Q: What does ML-r2SCAN+rVV10 give for Ga2Se5 in Pnnm, No. 58?
A: The static dielectric constant is 17.1.

Q: What does ML-r2SCAN give for Hf3Sc4Ga4PtO20 (1 3 0) in Cmc2_1, No. 36 (from the bulk band edges)?
A: The ionization energy is 6.13 eV.

Q: What does ML-r2SCAN+rVV10 give for Tl3OAt in P6_3/mmc, No. 194?
A: The hole mass is 0.42 m_e.

Q: What does ML-r2SCAN+rVV10 with HSE06 band edges give for Sn_S in Tb2SnS5 in Pbam, No. 55 (remark: further charges may be stable; 4f levels left out)?
A: The transition level above valence band (0/-1) is 0.88 eV.

Task: estimate the ML model of a dielectric-dependent hybrid + spin-orbit coupling result for the SrSnO3–YScO3 heterointerface grown on NaSbO3(001) (remark: this method failed a lab check).
Answer: electron barrier from the first layer into the second 2.77 eV

Q: What does ML-PBEsol give for Ho2Zr2Al8In4Ni3 (1 5 0) in Cmce, No. 64?
A: The surface energy is 1.49 J/m2.

Q: What does ML-r2SCAN with HSE06 band edges give for Na_Sr in Sr2Zn2O2SeS in P3m1, No. 156 (in the growth that favours it most) (remark: further charges may be stable)?
A: The formation energy with Fermi level in mid gap is 0.48 eV.

Task: estimate the ML model of a learned potential result for amorphous As26Sb59Te15 (at.%).
Answer: density 5.88 g/cm³

Task: estimate the ML-r2SCAN result for La2Pt4Al3 in Cmce, No. 64.
Answer: plasma frequency 2.88 eV

Task: estimate the ML-r2SCAN+rVV10 result for tetragonal ZrO2(101)/SnS(100) (remark: this method failed a lab check).
Answer: work of separation 0.45 J/m²

Task: estimate the ML-r2SCAN result for the (10-2) surface of Hf2VZn2GeO2 in C2/c.
Answer: adsorption energy of F by r2SCAN -2.31 eV

Q: What does ML-r2SCAN give for Cu2Te3H4SeS16 in I-4m2?
A: The hole mass is 2.97 m_e.

Q: What does ML-r2SCAN+rVV10 with HSE06 band edges give for the monoclinic tungsten trioxide-structured WO3(−101)–AgMg(110) interface?
A: The electron barrier is -0.04 eV.

Q: What does ML-r2SCAN+rVV10 give for amorphous Hf0.7La0.3O0.76N0.73 (remark: a learned potential made the glass)?
A: The Young's modulus is 123 GPa.

Q: What does ML-r2SCAN+rVV10 with HSE06 band edges give for the SrCN2(01-12)/TbNiSb(110) heterojunction (remark: 4f levels left out)?
A: The valence offset (film less substrate) is -2.89 eV.

Q: What does ML-r2SCAN on a learned potential's paths give for Cr hopping between interstitial positions in Cr5Ge3 in P-3m1, No. 164 (path: the easiest)?
A: The migration barrier is 0.71 eV.

Task: estimate the ML-r2SCAN result for Ca3Zr2O7 (0 0 1) in I4/mmm, No. 139 (from the bulk band edges).
Answer: ionization energy 4.99 eV

Q: What does ML-r2SCAN give for CrNi3BiS3BrO12 in Cmce, No. 64?
A: The static dielectric constant is 12.4.

Q: What does ML-r2SCAN give for Ge in W at 500 K?
A: The free energy of segregation to grain boundaries is -1.52 eV.

Q: What does ML-r2SCAN give for NiNb6Mo in P4/mmm, No. 123?
A: The formation energy is -0.02 eV/atom.

Task: estimate the ML-r2SCAN with hybrid band edges, after melting in r2SCAN result for a-Dy0.6In0.4O1.5 in contact with Si (remark: this method failed a lab check; 4f levels left out).
Answer: electron barrier 0.15 eV

Task: estimate the ML-r2SCAN result for Al38VN39 in P31m, No. 157.
Answer: formation energy -1.58 eV/atom

Task: estimate the ML-r2SCAN result for Hf8AuAl2 in C2/m, No. 12.
Answer: plasma frequency 2.31 eV

Q: What does ML-r2SCAN give for amorphous Zr75Ni5B9H11 (at.%, ρ = 2.153 g/cm³) (remark: a learned potential made the glass)?
A: The static dielectric constant is 16.9.

Q: What does ML-r2SCAN give for AgMgAlO3 in C2/m, No. 12?
A: The mean lattice thermal conductivity with one isotope of each element at 300 K by the Boltzmann equation in r2SCAN is 19.1 W/(m K).

Q: What does ML-r2SCAN+rVV10 with HSE06 band edges give for P4/mbm Ta3B2(100) on Pnma CaSc2O4(001) (remark: this method failed a lab check)?
A: The electron barrier is 1.14 eV.

Task: estimate the ML-r2SCAN+rVV10 result for Al(111)/Sr2Nb5O9(001), coincidence cell 2 (remark: this method failed a lab check).
Answer: work of separation 1.17 J/m²

Task: estimate the ML-r2SCAN+rVV10 result for Cr18As5Se4 in Cmm2, No. 35.
Answer: shear modulus 42.5 GPa

Q: What does ML-r2SCAN give for RhAgTa2 in Amm2?
A: The formation energy is -0.11 eV/atom.

Q: What does ML-RPBE give for CaFeN3 (1 0 0) in Pmma, No. 51?
A: The adsorption energy of OH by RPBE is -0.54 eV.

Task: estimate the ML-r2SCAN result for C14 Laves phase ZrRe2.
Answer: phonon-limited resistivity at 300 K 72 μΩ cm

Q: What does ML-r2SCAN+rVV10 give for Fm-3m Li2S(110) on Fm-3m BaO(100), fit 2 (remark: this method failed a lab check)?
A: The work of separation is 0.60 J/m².